# Values estimated by a neural network for materials that may not exist (not first-principles results)

Task: estimate the ML-r2SCAN + SOC result for InLu3Li4Rb6Cl22 in P1.
Answer: valence-band spin-splitting coefficient α 0.077 eV Å

Task: estimate the ML-r2SCAN + SOC result for BiSmOSe2 in P4/nmm.
Answer: valence-band spin-splitting coefficient α 0.000 eV Å